Surrogate-model predictions.

| Formula | Method | Barrier height Φ_Bn [eV] |
|---|---|---|
| Ru (0001) deposited on trigonal boria-structured B2O3 (01−11) | ML-r²SCAN+rVV10 with HSE06 band edges | 3.37 |
| V(110) on Mg2SiO4(100) (olivine structure) | ML-r²SCAN+rVV10 with HSE06 band edges | 2.30 |
| Ni (111) deposited on fluorite-structured SrF2 (110) | ML-r²SCAN+rVV10 with HSE06 band edges | 3.96 |
| Ga (010) deposited on Si3N4 (0001) (α-silicon nitride type) | ML-r²SCAN+rVV10 with HSE06 band edges | 3.80 |
| CuAu (101) deposited on A-type sesquioxide-structured La2O3 (0001) | ML-r²SCAN+rVV10 with HSE06 band edges | 2.65 |
| RuAl (110) deposited on rock salt-structured NaF (110) | ML-r²SCAN+rVV10 with HSE06 band edges | 3.03 |
| Zn (0001) deposited on In2O3 (0001) (corundum type) | ML-r²SCAN+rVV10 with HSE06 band edges | -0.38 |
| TiN (001) deposited on rock salt-structured NaCl (110) | ML-r²SCAN+rVV10 with HSE06 band edges | 1.59 |
| Rh (001) deposited on rhombohedral perovskite-structured LaAlO3 (10−14) | ML-r²SCAN+rVV10 with HSE06 band edges | 2.05 |
| Sb (0001) deposited on ZrO2 (101) (tetragonal zirconia type) | ML-r²SCAN+rVV10 with HSE06 band edges | 1.91 |
| Zn (0001) deposited on Al2O3 (0001) (corundum type) | ML-r²SCAN+rVV10 with HSE06 band edges | 4.88 |
| Cu3Au (111) deposited on cubic perovskite-structured KMgF3 (110) | ML-r²SCAN+rVV10 with HSE06 band edges | 3.67 |
| Al3Sc (111) deposited on SiO2 (0001) (quartz type) | ML-r²SCAN+rVV10 with HSE06 band edges | 2.26 |
| Cu3Au (111) deposited on fluorite-structured ThO2 (110) | ML-r²SCAN+rVV10 with HSE06 band edges | 3.48 |
| CuAu(101) on HfO2(210) (polar orthorhombic hafnia structure) | ML-r²SCAN+rVV10 with HSE06 band edges | 2.97 |
| Ag(111) on GaPO4(01−12) (berlinite structure) | ML-r²SCAN+rVV10 with HSE06 band edges | 2.51 |
| Cu (001) deposited on orthorhombic perovskite-structured LaGaO3 (120) | ML-r²SCAN+rVV10 with HSE06 band edges | 2.34 |
| La (001) deposited on ZrO2 (001) (tetragonal zirconia type) | ML-r²SCAN+rVV10 with HSE06 band edges | 0.81 |
| Au (001) deposited on litharge-structured SnO (001) | ML-r²SCAN+rVV10 with HSE06 band edges | -0.26 |
| Rh(001) on YPO4(100) (zircon structure) | ML-r²SCAN+rVV10 with HSE06 band edges | 4.06 |
| Hf (0001) deposited on rutile-structured SnO2 (100) | ML-r²SCAN+rVV10 with HSE06 band edges | -0.42 |
| Pd (001) deposited on Hf-terminated orthorhombic perovskite-structured SrHfO3 (101) | ML-r²SCAN+rVV10 with HSE06 band edges | 3.25 |
| Au (111) deposited on baryte-structured BaSO4 (001) | ML-r²SCAN+rVV10 with HSE06 band edges | 4.95 |
| Ag(111) on Li2O(111) (antifluorite structure) | ML-r²SCAN+rVV10 with HSE06 band edges | 5.06 |
| Pt (001) deposited on orthorhombic perovskite-structured YAlO3 (001) | ML-r²SCAN+rVV10 with HSE06 band edges | 4.24 |
| Zn(0001) on HfSiO4(101) (zircon structure) | ML-r²SCAN+rVV10 with HSE06 band edges | 3.27 |
| Cu (111) deposited on rock salt-structured LiF (001) | ML-r²SCAN+rVV10 with HSE06 band edges | 6.43 |
| Ba (110) deposited on fluorite-structured PbF2 (111) | ML-r²SCAN+rVV10 with HSE06 band edges | 1.21 |
| Pb (001) deposited on lithium niobate-structured LiTaO3 (10−10) | ML-r²SCAN+rVV10 with HSE06 band edges | 1.11 |
| Li (110) deposited on rock salt-structured NaF (110) | ML-r²SCAN+rVV10 with HSE06 band edges | 1.32 |
| Cr (110) deposited on Sn-terminated orthorhombic perovskite-structured CaSnO3 (010) | ML-r²SCAN+rVV10 with HSE06 band edges | 0.63 |
| Ga (010) deposited on litharge-structured PbO (001) | ML-r²SCAN+rVV10 with HSE06 band edges | 1.09 |